Estimated by a model fitted to DFT

With surrogate r2SCAN+rVV10, we obtain for Pd(111) bonded to antifluorite-structured Li2O(110) (remark: this method failed a lab check: a work of adhesion's change between two substrates) a work of separation of 1.39 J m-2.
With surrogate r2SCAN+rVV10, we obtain for C2/c ZnSiO3(100)/P63mc CdBr2(0001) a work of separation of 0.31 J m-2.
Calculations on Fm-3m PtSn2(111)/P63/mmc Zn(0001) with surrogate r2SCAN+rVV10 yield a work of separation of 1.12 J m-2.
Calculations on P4/nmm PbClF(001)/R-3m CuCrO2(1-102) with surrogate r2SCAN+rVV10 yield a work of separation of 0.6 J m-2.